# Approximate values from a learned model for materials that may not exist

compound	symmetry	method	result
YInHgS2O2	P-1	ML-r2SCAN	effective mass of holes 1.3 mₑ
H5BNCl	Cmc21	ML-r2SCAN+rVV10	effective mass of holes 2.9 mₑ
Rb₃NaCr₂O₈	P-3m1, trigonal	ML-r2SCAN	effective mass of holes 6 mₑ
Bi₂MnSnS₆	Pmn2₁, orthorhombic	ML-r2SCAN+rVV10	effective mass of holes 2.0 mₑ
Li₄Mn₃Ti₂O₁₀	P-1, triclinic	ML-r2SCAN+U	effective mass of holes 5 mₑ
LiAcUO₅	F222, orthorhombic	ML-r2SCAN+rVV10, averaged at 300 K	average hole effective mass 3.0 mₑ
Na₂LiNb₃O₆F₆	C2/c, monoclinic	ML-r2SCAN	effective mass of holes 5 mₑ
SrAg2PbCl6	R-3	ML-r2SCAN+rVV10	effective mass of holes 3 mₑ
MgZn2O3	P61	ML-r2SCAN	effective mass of holes 2.9 mₑ
Sr₂Mg₂SeSO₂	Pmc2₁, orthorhombic	ML-r2SCAN	effective mass of holes 1.3 mₑ
KGa3Cl8	C2/m	an ML model of a calculation of effective masses (r2SCAN on HSE06's structure, without spin-orbit coupling)	average hole effective mass 6 mₑ
Y₂InGa₃O₉	P6₃cm, hexagonal	ML-r2SCAN	effective mass of holes 5 mₑ
Rb₂RuBr₂F₄	Fmmm, orthorhombic	ML-r2SCAN	effective mass of holes 5 mₑ
BaB₄O₆F₂	Cc, monoclinic	ML-r2SCAN	effective mass of holes 10 mₑ
KBe2PH2	Cmcm	ML-r2SCAN	effective mass of holes 1.0 mₑ
Fr₂TiS₃	P4/mbm, tetragonal	ML-r2SCAN+rVV10	effective mass of holes 1.0 mₑ